Estimates, from a fitted model

# ML-estimated formation enthalpy [eV/atom]
U0.9La2.1O6 (C2/m): -3.75
UCu13 (Fm-3c): -0.01
plutonium sesquiselenide: -1.92
Rb4NpO5: -2.33
tetragonal Np0.7Ga0.3As2 (No. 129): -0.71
Li2UCl4O2: -2.32
ThNiAl: -0.59
cubic NpMo2 (No. 227): 0.03
ThPt3: -1.05
Cs3Lu3PaF17: -3.97
Y2.99Th0.01Fe5O12: -2.59
monoclinic U1.1Ti1.9O6 (No. 12): -3.46
U4Sn: -0.12
strontium plutonate: -3.45
AcBr2.94Cl0.06: -2.46
Li2ThSb2: -0.87